A fitted model's guesses for materials that may not exist:

TiTa4Ir5 in P4/mmm by ML-r²SCAN => B0 285 GPa